Properties predicted by machine learning.

Within ML-DFT-r2SCAN, Au8Pd3Pt3YZr [#3] is found to have a least unscreened plasma energy over polarisations of 3.62 eV.
Within ML-DFT-r2SCAN, PdPt3Si4Zr2 [#115] is found to have a least unscreened plasma energy over polarisations of 2.54 eV.
La2Pd4Zn3 [#64] was studied in ML-DFT-r2SCAN, where its least unscreened plasma energy over polarisations equals 2.34 eV.
AlVFe [Imma] was studied in ML-DFT-r2SCAN, where its least unscreened plasma energy over polarisations equals 2.27 eV.
Within ML-DFT-r2SCAN, CaCo6IrPd4Zn4 [#123] is found to have a least unscreened plasma energy over polarisations of 3.28 eV.
USbSe [P4/nmm] was studied in ML-DFT-r2SCAN, where its least unscreened plasma energy over polarisations equals 0.57 eV.
Within ML-DFT-r2SCAN, MgRh4Zn3 [#166] is found to have a least unscreened plasma energy over polarisations of 6.27 eV.
Within ML-DFT-r2SCAN, Li5Mg4Ni2 [#10] is found to have a least unscreened plasma energy over polarisations of 4.43 eV.
RhNi6Al8 [R-3] was studied in ML-DFT-r2SCAN, where its least unscreened plasma energy over polarisations equals 4.29 eV.
Within ML-DFT-r2SCAN, Au3Ge2Pd4Sn2 [#71] is found to have a least unscreened plasma energy over polarisations of 4.33 eV.
Within ML-DFT-r2SCAN, Mg3Zn3Pd16Rh [Fmmm] is found to have a least unscreened plasma energy over polarisations of 3.47 eV.
Within ML-DFT-r2SCAN, Al21Li24Ni8Pt2Ru3Sn14 [#189] is found to have a least unscreened plasma energy over polarisations of 2.56 eV.
Cu2Rh [#147] was studied in ML-r2SCAN+rVV10, where its least unscreened plasma energy over polarisations equals 3.81 eV.
Rh3Zn4 [#176] was studied in ML-DFT-r2SCAN, where its least unscreened plasma energy over polarisations equals 3.18 eV.
Within ML-DFT-r2SCAN, GePd2 [#62] is found to have a least unscreened plasma energy over polarisations of 3.93 eV.
Pt4Sr3Zn7 [#12] was studied in ML-DFT-r2SCAN, where its least unscreened plasma energy over polarisations equals 3.13 eV.